Estimates from a network trained on simulations for real and hypothetical materials:

[ML-DFT-r2SCAN] RuHo2B6 (No. 55): largest phonon band gap = 84 cm^-1
[ML-DFT-r2SCAN] Ca2Au3AgGe4 (P-4m2): elastic constant C12 = 63 GPa
[ML-DFT-r2SCAN] Mg5As (R32): interband ε2 at 3 eV = 9.2
[ML-r2SCAN+rVV10] LuTaSe4 (C2/m): visible light transmission (VLT) through a 10 nm film = 42.5 %
[ML-DFT-r2SCAN] Sn2Nb4ON (No. 164): interband ε2 at 0.75 eV = 52
[ML-DFT-r2SCAN] W6LaAs4 (No. 187): elastic constant C44 = 100.5 GPa
[ML-DFT-r2SCAN] AuPd3Sr2 (No. 69): volume-specific absorption cross-section σ_abs/V of a small sphere in H₂O (400–700 nm) = 18.7 μm²/μm³
[ML-DFT-r2SCAN] Y3Co6Ge2 (Im-3m): optical reflectivity R at 550 nm = 57.4 %
[ML-DFT-HSE06] IrKCs2Cl6 (No. 225): predicted direct band gap = 3.65 eV
[ML-DFT-r2SCAN] PmNiGe2 (P21/m) (remark: 4f moments left out): magnetic moment per atom = 0.000 μB per atom
[ML-DFT-r2SCAN] Ru3In49Al7Th7Sr14 (No. 1): −ε′/ε″ (633 nm) = 0.19
[ML-DFT-r2SCAN] Al2Ir3La (No. 63): RMS Fermi velocity = 4.25 ×10⁵ m/s
[ML-DFT-r2SCAN] Al16Os7Sc6 (No. 225): saturation magnetization = 0.032 T
[ML-DFT-r2SCAN] CuLuSb2 (No. 129), neutral vacancy on the Lu sublattice, Lu-rich growth conditions: unrelaxed defect formation energy = 3.14 eV
[ML-DFT-r2SCAN] AsIrO4 (P-3m1): largest local spin moment inside an integration sphere = 0.46 Bohr magnetons
[ML-r2SCAN+rVV10 shifted to the HSE06 gap] Ca3Na3AsP2 (No. 189): double refraction for 589 nm light = 0.049